Output of a DFT surrogate (not calculations).

Compound	Space group	Theory	K0 [GPa]
CsNb18C9O6	No. 162	ML-r2SCAN+rVV10	114
Ho3Rh2Ge3	Cmcm	ML-r²SCAN	113